Estimates for ideal, clean interfaces

Within ML-predicted r2SCAN+rVV10, the Cr3C2(100)/ZnGa2Se4(100) interface (remark: this method failed a lab check: work of separation) is found to have a W_sep of 1.93 J/m2.
the YZn(110)/Sr2Nb2O7(010) interface was studied in ML-predicted r2SCAN+rVV10 (remark: this method failed a lab check: work of separation), where its W_sep equals 1.68 J/m2.
the Zr2Ni(211)/SrF2(111) interface was studied in ML-predicted r2SCAN+rVV10 (remark: this method failed a lab check: work of separation), where its W_sep equals 1.04 J/m2.
Within ML-predicted r2SCAN+rVV10, Pm-3m HoTl(100) on Fm-3m ZrC(100) is found to have a W_sep of 2.55 J/m2.
Na(110) deposited on W2C(111) (ζ-Fe2N structure) was studied in ML-predicted r2SCAN+rVV10 (remark: this method has passed no lab check, and failed one on pairs that react), where its W_sep equals 1.43 J/m2.
Within ML-predicted r2SCAN+rVV10, the Y2BiO2(103)/NbGa3(112) interface is found to have a W_sep of 1.42 J/m2.
Within ML-predicted r2SCAN+rVV10, the NbIr3(110)/Pd3Te2(010) interface is found to have a W_sep of 3.62 J/m2.
the Co2AlSi2(0001)/Al(111) interface was studied in ML-predicted r2SCAN+rVV10, where its W_sep equals 2.14 J/m2.
Within ML-predicted r2SCAN+rVV10, Ag(111) deposited on C-ended Ti3AlC(111) (antiperovskite structure) (remark: this method has passed no lab check, and failed one on pairs that react) is found to have a W_sep of 2.31 J/m2.
Within ML-predicted r2SCAN+rVV10, the Ru(0001)/ZrSe3(001) interface (remark: this method failed a lab check: work of separation) is found to have a W_sep of 1.8 J/m2.
Within ML-predicted r2SCAN+rVV10, the ZrTe3(001)/YH2(111) interface is found to have a W_sep of 1.15 J/m2.
Pnma HfSi(001) on Pnma YF3(101) was studied in ML-predicted r2SCAN+rVV10 (remark: this method failed a lab check: work of separation), where its W_sep equals 0.85 J/m2.
Within ML-predicted r2SCAN+rVV10, Al(111) deposited on BaO-ended BaSnO3(001) (cubic perovskite structure) (remark: this method failed a lab check: a work of adhesion's change between two substrates) is found to have a W_sep of 1.07 J/m2.
Within ML-predicted r2SCAN+rVV10, Fm-3m ScAs(100) on P-3m1 La2O2S(01-11) (remark: this method failed a lab check: work of separation) is found to have a W_sep of 1.28 J/m2.
the Ti5Si3(0001)/GeSb2Te4(0001) interface was studied in ML-predicted r2SCAN+rVV10 (remark: this method failed a lab check: work of separation), where its W_sep equals 2.13 J/m2.
the ScS(100)/TbMg(110) interface was studied in ML-predicted r2SCAN+rVV10, where its W_sep equals 1.42 J/m2.
Within ML-predicted r2SCAN+rVV10, the CaAgP(10-10)/cubic ZrO2(111) interface is found to have a W_sep of 1.07 J/m2.
Within ML-predicted r2SCAN+rVV10, the LuMg(100)/BaZrO3(100) interface (remark: this method failed a lab check: work of separation) is found to have a W_sep of 2.03 J/m2.
Ta(110) deposited on YB2(10−11) (aluminium diboride structure) was studied in ML-predicted r2SCAN+rVV10 (remark: this method has passed no lab check, and failed one on pairs that react), where its W_sep equals 3.41 J/m2.
Within ML-predicted r2SCAN+rVV10, the V5Si3(101)/CaTi2O4(010) interface is found to have a W_sep of 2.37 J/m2.
Sr(111) deposited on Y-ended YB2(11−21) (aluminium diboride structure) was studied in ML-predicted r2SCAN+rVV10 (remark: this method has passed no lab check, and failed one on pairs that react), where its W_sep equals 1.1 J/m2.
Within ML-predicted r2SCAN+rVV10, the HgPo(110)/NiAl(110) interface is found to have a W_sep of 1.71 J/m2.
the ScAl3(111)/Tc(0001) interface was studied in ML-predicted r2SCAN+rVV10, where its W_sep equals 3.98 J/m2.
P6/mmm VB2(10-12) on Fm-3m YSe(100) was studied in ML-predicted r2SCAN+rVV10, where its W_sep equals 2.3 J/m2.
Within ML-predicted r2SCAN+rVV10, Fm-3m Rh(111) on Pm-3m SrHg(100) is found to have a W_sep of 2.82 J/m2.
Within ML-predicted r2SCAN+rVV10, R-3m B13C2(0001) on Fm-3m K2Se(111) (remark: this method failed a lab check: work of separation) is found to have a W_sep of 0.98 J/m2.
Within ML-predicted r2SCAN+rVV10, the Ho(0001)/BaMoO3(111) interface is found to have a W_sep of 3.16 J/m2.
the Cs2O(0001)/CaCd2P2(0001) interface was studied in ML-predicted r2SCAN+rVV10, where its W_sep equals 0.36 J/m2.
Within ML-predicted r2SCAN+rVV10, C2/c BiO2(111) on P41212 TeO2(110) is found to have a W_sep of 1.06 J/m2.
Within ML-predicted r2SCAN+rVV10, the ThIr5(11-21)/Ag4SiO4(110) interface (remark: this method failed a lab check: work of separation) is found to have a W_sep of 2.78 J/m2.
P-6m2 MoP(10-10) on F-43m BN(100) was studied in ML-predicted r2SCAN+rVV10 (remark: this method failed a lab check: work of separation), where its W_sep equals 1.54 J/m2.
Within ML-predicted r2SCAN+rVV10, the AuSn(0001)/CuCl(110) interface (remark: this method failed a lab check: work of separation) is found to have a W_sep of 0.87 J/m2.